formula & symmetry & theory & n (E ∥ c, λ = 589 nm) \\
\hline
Rb$_3$La$_3$ZrSe$_8$ & R$\bar{3}$m & ML-r2SCAN+rVV10 shifted to the HSE06 gap & 2.29 \\